Estimated by a model fitted to DFT

When Im-3m Cs(100) on R-3c Ga2O3(0001) is calculated with estimated r2SCAN+rVV10 (remark: this method failed a lab check: work of separation), the work of separation per unit area is 1.08 J m-2.
We ran estimated r2SCAN+rVV10 on cubic V3Ge (111) on a tetragonal Sn (101) substrate and found that its work of separation per unit area is 2.99 J m-2.
We ran estimated r2SCAN+rVV10 on tetragonal SrNb4O6 (001) on a monoclinic Pt3Si (11-1) substrate and found that its work of separation per unit area is 1.99 J m-2.
When hexagonal ZrB2 (11-20) on a rhombohedral Y2C (10-14) substrate is calculated with estimated r2SCAN+rVV10, the work of separation per unit area is 2.87 J m-2.
We ran estimated r2SCAN+rVV10 on Fm-3m TbAs(100) on P63/mmc Hf(10-11) and found that its work of separation per unit area is 2.5 J m-2.
When cubic HfRu (110) on an orthorhombic CaTiO3 (010) substrate is calculated with estimated r2SCAN+rVV10 (remark: this method failed a lab check: work of separation), the work of separation per unit area is 2.39 J m-2.
We ran estimated r2SCAN+rVV10 on MgCu2-type YPt2 (110) on a L12-ordered CuAu3 (110) substrate and found that its work of separation per unit area is 3.31 J m-2.
When hexagonal close-packed Os (10-10) on a monoclinic MnPS3 (001) substrate is calculated with estimated r2SCAN+rVV10 (remark: this method failed a lab check: work of separation), the work of separation per unit area is 1.56 J m-2.